Machine-learning estimates for materials that may not exist

cubic BaThBi2Sb2Ru2 (Fm-3m) by ML-r2SCAN+rVV10 -> interband ε2 at 1.25 eV 22.4
Ba6AuN2 (C2/m) by ML-r2SCAN+rVV10 -> interband ε2 at 1.25 eV 7.7